Surrogate-model predictions

With surrogate HSE06, we obtain for the O-Ni pair (O_C–Ni_i) in 4H-carborundum a binding energy of the complex (isolated defects minus complex) for EF at the VBM of -0.7 eV.